# Output of a DFT surrogate for known or invented materials

With ML-r2SCAN+rVV10, we obtain for Cd30SnSe21Te11 [I-4] a modulus of rigidity of 13.8 GPa.
Calculations on SrSi₃Ge₄P₈N₂ [R3̄m, No. 166] with ML-r2SCAN yield a modulus of rigidity of 43.8 GPa.
With ML-r2SCAN, we obtain for Y₂SnS [P6₃/mmc, No. 194] a modulus of rigidity of 39.1 GPa.
Calculations on Ba₆Ge₃N₄ [Ccce, No. 68] with ML-PBEsol yield a modulus of rigidity of 19.5 GPa.
With ML-r2SCAN, we obtain for MnTcGa₂Al₈ [P312, No. 149] a modulus of rigidity of 74 GPa.
With ML-PBEsol, we obtain for PdAg3 [Cmmm] a modulus of rigidity of 42.0 GPa.
Calculations on MnRh₃Sb₄ [P2₁/c, No. 14] with ML-r2SCAN+rVV10 yield a modulus of rigidity of 53 GPa.
With ML-r2SCAN+rVV10, we obtain for Sn₃SbAs₂ [P3̄m1, No. 164] a modulus of rigidity of 38.9 GPa.
Calculations on Y2Pd6Ge [R-3m] with ML-r2SCAN yield a modulus of rigidity of 36.8 GPa.
With ML-r2SCAN, we obtain for YPb3TeSe3 [Pm-3m] a modulus of rigidity of 20.5 GPa.
Calculations on Hg₂P₃Br [Pbcn, No. 60] with ML-r2SCAN+rVV10 yield a modulus of rigidity of 24.7 GPa.
Calculations on ordered AuBSe₀.₅S₁.₅ [C2, No. 5] with ML-r2SCAN yield a modulus of rigidity of 39.1 GPa.
With ML-r2SCAN, we obtain for Sr₂Sb₂O₅ [P1, No. 1] a modulus of rigidity of 21.5 GPa.
Calculations on Ca₂Br₆SbSe₇ [Fm3̄m, No. 225] with ML-PBEsol yield a modulus of rigidity of 7.4 GPa.
With ML-r2SCAN, we obtain for LiCs3Ru2O6 [C2/m] a modulus of rigidity of 20.0 GPa.
With ML-r2SCAN, we obtain for yttrium oxyfluoride (YOF) [P4₁, No. 76] a modulus of rigidity of 61 GPa.
Calculations on Ca₇Zn₃C₂ [Cmmm, No. 65] with ML-r2SCAN yield a modulus of rigidity of 21.1 GPa.
Calculations on BaSrMgSb₂ [Cmc2₁, No. 36] with ML-r2SCAN+rVV10 yield a modulus of rigidity of 22.0 GPa.
Calculations on ordered Rb₂CdSnTe₀.₅S₃.₅ [Cc, No. 9] with ML-r2SCAN+rVV10 yield a modulus of rigidity of 9.0 GPa.
Calculations on Ba₅Sb₂Se₇S [Pnnm, No. 58] with ML-r2SCAN+rVV10 yield a modulus of rigidity of 18.3 GPa.
Calculations on Ca2SeS [P63/mmc] with ML-r2SCAN+rVV10 yield a modulus of rigidity of 39.0 GPa.
With ML-r2SCAN+U, we obtain for K3Rh2O6 [R-3] a modulus of rigidity of 29.0 GPa.
Calculations on In₄Cu₃H₃ [R3, No. 146] with ML-r2SCAN+rVV10 yield a modulus of rigidity of 26.5 GPa.
Calculations on La₃Sc₃Mn₂Sn [P6̄2c, No. 190] with ML-r2SCAN yield a modulus of rigidity of 26.0 GPa.
With ML-r2SCAN+rVV10, we obtain for Y₂Bi₃RhTe₉ [P31m, No. 157] a modulus of rigidity of 17.0 GPa.
With ML-r2SCAN, we obtain for La₉Si₁₅PtAu₂ [P2₁, No. 4] a modulus of rigidity of 49 GPa.
Calculations on CaRhBe [Pm, No. 6] with ML-r2SCAN yield a modulus of rigidity of 30.1 GPa.
Calculations on lead suboxide (Pb₂O) [P3̄m1, No. 164] with ML-r2SCAN+rVV10 yield a modulus of rigidity of 14.8 GPa.
Calculations on IAlTe₂ [Pm, No. 6] with ML-r2SCAN+rVV10 yield a modulus of rigidity of 9.5 GPa.
Calculations on ZrNi₂Ag₂GeRh₂ [Cmmm, No. 65] with ML-r2SCAN yield a modulus of rigidity of 57 GPa.
With ML-r2SCAN, we obtain for Ba₂AuAg₃Ga₄ [P4̄m2, No. 115] a modulus of rigidity of 16.8 GPa.
Calculations on YCdGa₂ [P4/mmm, No. 123] with ML-r2SCAN+rVV10 yield a modulus of rigidity of 50 GPa.